Neural-network predictions:

[ML-r2SCAN+rVV10] GdCoAl5 (Cmcm): B0 = 101 GPa
[ML-DFT (r2SCAN)] V8Ge2C3N3 (P-3m1, no. 164): B0 = 234 GPa